We used a machine-learned model to estimate what the named method would give for every value below; these are not calculations or measurements. Some random noise has been added.

The binding energy Eb (neutral pair from neutral constituents, isolated defects minus complex) for Br on Si's site next to Pd on Si's site in diamond cubic Si (Fd-3m), according to surrogate HSE06, is 2.1 eV.
[surrogate r2SCAN] The impurity-modified work of separation for a film of Sn (100) on MoSi-terminated Mo₃Si (001) with magnesium at 2.1 atoms per nm² at the interface (remark: not checked against measurements) is about 1.78 J/m².
[surrogate HSE06] The binding energy (positive if they attract) (between neutral defects) for F on O's site next to Ti on Ge's site in rutile GeO2 (P42/mnm) is 0.8 eV.
Applied to the Pb (001)/TaSi₂ (112̄1) boundary decorated with 8.7 fluorine atoms per square nanometre (remark: this method has passed no lab check, and failed one on pairs that react), surrogate r2SCAN+rVV10 gives the work of adhesion (energy per area to part the interface into relaxed surfaces, leaving the impurity where the energy is lower) as about 0.7 J/m².
The table lists the surrogate HSE06 association energy (neutral defects, energy cost of separating the pair) for a substitutional O dopant neighboring a Ta interstitial defect in Ge as about 3.01 eV.
In the case of a nearest-neighbor S_i–O_Si pair in zinc-blende SiGe (F-43m, chemically ordered alloy), the pair binding energy (positive means attraction) for neutral pair from neutral constituents from surrogate HSE06 is 2.26 eV.
The surrogate r2SCAN segregation energy (minimum dopant energy over interface sites minus its energy within the semiconductor) for the Al_Ge substitutional defect at the junction of Ni₃Ge and Ge (111) (remark: an idealized interface) is -1.02 eV.
With the surrogate r2SCAN+rVV10 functional, the relaxed work of adhesion for a film of Sn (100) on ZnAl₂O₄ (001) with sulfur at a dose of 9.2e14 cm^-2 at the interface (remark: this method failed a lab check: a work of adhesion's change between two substrates) works out to 0.49 J/m².
For the interfacial segregation energy for a single chromium interstitial at the interface between Li and Ge (111) (remark: an idealized interface), the surrogate r2SCAN value is -1.55 eV.
Applied to one zirconium atom in an interstitial position sitting between the Pt₂Ge film and the Ge (111) surface (remark: an idealized interface), surrogate r2SCAN gives the interfacial segregation energy as -3.3 eV.
Result for the silver interstitial at the interface between YGa₆ and SiGe (100) (remark: an idealized interface), surrogate r2SCAN level, dopant segregation energy (best interface site relative to the semiconductor interior, negative if the interface is preferred): about -1.7 eV.
Modelling Se on O's site next to Sr on Ti's site in rutile TiO2 (P42/mnm) with surrogate HSE06, one finds that the binding energy for neutral pair from neutral constituents (positive if bound) is about 1.5 eV.
